A fitted model's guesses (not first-principles results):

## Pnma YF3 (010) on F-43m TmNiSb (100)
ML-r2SCAN+rVV10 with HSE06 band edges results
remark: 4f levels left out
VBO (YF3 − TmNiSb): -7.25 eV

## F-43m GaP (110) on I-42d CuGaTe2 (110)
ML-r2SCAN+rVV10 with HSE06 band edges results
VBO (GaP − CuGaTe2): -0.53 eV

## P4/nmm LaOBr (001) on Pm-3m SrTiO3 (110)
ML-r2SCAN+rVV10 with HSE06 band edges results
VBO (LaOBr − SrTiO3): -0.53 eV

## R-3m KTbS2(10-14) on I-42m Cu2CdSnTe4(101)
ML-r2SCAN+rVV10 with HSE06 band edges results
remark: 4f levels left out
VBO (KTbS2 − Cu2CdSnTe4): -1.32 eV

## F-43m DyNiSb (110) on I4/mcm Ba3SiO5 (112)
ML-r2SCAN+rVV10 with HSE06 band edges results
remark: 4f levels left out
VBO (DyNiSb − Ba3SiO5): 2.57 eV

## P4/nmm BiOCl (001) on Pa-3 PtP2 (100)
ML-r2SCAN+rVV10 with HSE06 band edges results
VBO (BiOCl − PtP2): -2.37 eV

## P-4m2 AlInAs2 (100) [zincblende (110)] on F-43m AlSb (110)
ML-r2SCAN+rVV10 with HSE06 band edges results
VBO (AlInAs2 − AlSb): -0.29 eV

## P4/mmm Ca3BN3 (110) on Pmc2_1 AlInN2 (010) [wurtzite (10-10)], lattice match 2
ML-r2SCAN+rVV10 with HSE06 band edges results
VBO (Ca3BN3 − AlInN2): 1.35 eV

## Cmc2_1 BaMgF4 (010) on P-4m2 AlInP2 (100) [zincblende (110)]
ML-r2SCAN+rVV10 with HSE06 band edges results
VBO (BaMgF4 − AlInP2): -5.86 eV

## Fm-3m CaS (100) on F-43m ScNiSb (100)
ML-r2SCAN+rVV10 with HSE06 band edges results
VBO (CaS − ScNiSb): -2.86 eV

## P-4m2 AlGaAs2 (100) [zincblende (110)] on P6_3/mmc WS2 (0001)
ML-r2SCAN+rVV10 with HSE06 band edges results
VBO (AlGaAs2 − WS2): 0.02 eV

## Immm Sr2PdO3(001) on Fm-3m Rb2O(110)
ML-r2SCAN+rVV10 with HSE06 band edges results
VBO (Sr2PdO3 − Rb2O): -0.26 eV